Estimated by a model fitted to DFT

formula & method & work per unit area to separate the interface into two free surfaces [J/m^2] \\
\hline
cubic Nb3Ge (110) covered by fcc Rh (100) & ML-estimated r2SCAN+rVV10 & 5.74 \\
tetragonal Ti4O5 (001) covered by orthorhombic CrB (010) & ML-estimated r2SCAN+rVV10 & 2.98 \\
I41/a CaWO4(001) on Fd-3m MgSc2S4(100) & ML-estimated r2SCAN+rVV10 & 0.86 \\